Output of a DFT surrogate for known or invented materials (not calculations):

Within ML-hybrid DFT (HSE06), ScMgGaTe3(011) surface (Cmcm, No. 63) (from the bulk band edges) is found to have an ionization potential (IP) of 4.78 eV.
Within ML-hybrid DFT (HSE06), KZnMnCl5(11-1) surface (C2/c, No. 15) (from the bulk band edges) is found to have an ionization potential (IP) of 7.55 eV.
BiAlSb2(100) surface (P2_1, No. 4) (from the bulk band edges) was studied in ML-hybrid DFT (HSE06), where its ionization potential (IP) equals 4.81 eV.
Within ML-hybrid DFT (HSE06), the (001) surface of BiCuNiSe3 (P212121) (from the bulk band edges) is found to have an ionization potential (IP) of 5.57 eV.
Within ML-hybrid DFT (HSE06), SiO2(10-10) surface (P3_121, No. 152) (from the bulk band edges) is found to have an ionization potential (IP) of 10.37 eV.
Within ML-r2SCAN+rVV10, Bi2S9(20-1) surface (C2/c, No. 15) (from the bulk band edges) is found to have an ionization potential (IP) of 5.66 eV.
The (100) surface of SrGe3PbO8 (C2/m) (from the bulk band edges) was studied in ML-hybrid DFT (HSE06), where its ionization potential (IP) equals 6.09 eV.
Within ML-hybrid DFT (HSE06), MgGeN2(100) surface (Pna2_1, No. 33) (from the bulk band edges) is found to have an ionization potential (IP) of 6.31 eV.